Approximate values: calculated results with some random noise added.

Approximate dielectric-dependent hybrid + spin-orbit coupling puts the CBO (second layer − the first layer) for the β-Al$_{0.5}$In$_{0.25}$Ga$_{1.25}$O$_{3}$–β-AlIn$_{0.25}$Ga$_{0.75}$O$_{3}$ heterointerface (substrate: β-Ga$_{2}$O$_{3}$($\bar{2}$01)) at about 0.32 eV.
For Cu migration by the interstitial mechanism in C (Fd-3m, diamond-cubic, charge 0, unpaired electrons: 1), approximate DFT-HSE06 gives the migration barrier in all three dimensions as about 0.15 eV.
Method: approximate DFT-HSE06; property: (0/2+) charge transition level above the VBM; structure: the N$_\text{O}$–Cl$_\text{O}$ complex in baddeleyite (zirconium oxide) (remark: the host may rearrange around Cl_O–N_O(+2)); value: about 1.87 eV.
[approximate DFT-r2SCAN] The ΔE$_{seg}$ (In$_{0.5}$Al$_{0.5}$As bulk → interface) for S_As at the In$_{0.5}$Al$_{0.5}$As/In$_{0.5}$Ga$_{0.5}$As(001) interface (0.72×10¹⁴ atoms/cm²) is -0.14 eV.
Entry for sample 2 of the a-Ti$_{0.33}$(Si,Ge)0.67/Si$_{0.5}$Ge$_{0.5}$ contact stack with In-for-Ge substitution in the amorphous layer (site 1, local environment: 1 Ti, 4 Ge): approximate r2SCAN (VASP, relaxed) impurity segregation energy from the bulk = -1.11 eV.
In approximate DFT-r2SCAN, the ΔG$_{seg}$ at grain boundaries associated with Na-doped Ta at 500 K is about -1.0 eV.
Our approximate DFT-HSE06 estimate of the change in the band offsets of In$_{0.25}$Ga$_{0.75}$N relative to GaN for Ga- or In-site Al at the In$_{0.25}$Ga$_{0.75}$N-on-GaN(0001) interface (2.85×10¹⁴ atoms/cm²) is 0.04 eV.
This section concerns the H$_\text{i}$–Ge$_\text{C}$ complex in diamond (carbon) (remark: Ge_C–H_i(0) is lower with its parts further apart), whose E$_{bind}$ for Ge$_\text{C}^{0}$ + H$_\text{i}^{0}$ ⇌ (Ge$_\text{C}$–H$_\text{i}$)$^{0}$ (positive means attraction) in approximate DFT-r2SCAN is -0.2 eV.
Note on the V$_\text{Hf}$–S$_\text{O}$ complex in monoclinic hafnium dioxide (P2$_{1}$/c) (remark: the host may rearrange around S_O–v_Hf(+4); S_O–v_Hf can rearrange into a lower defect; the host may rearrange around v_Hf(0)): E$_{bind}$ for S$_\text{O}^{4+}$ + V$_\text{Hf}^{0}$ ⇌ (S$_\text{O}$–V$_\text{Hf}$)$^{4+}$ (positive means attraction) with approximate DFT-HSE06 is about 8.87 eV.
